{"compound": "Ba3CaBi2O9", "space_group": "P-3m1", "method": "ML-r²SCAN", "predicted volume deformation potential of the band gap a_V [eV]": -5.58}
{"compound": "ZnMoF6", "space_group": "P-31c", "method": "ML-r²SCAN", "predicted volume deformation potential of the band gap a_V [eV]": 0.33}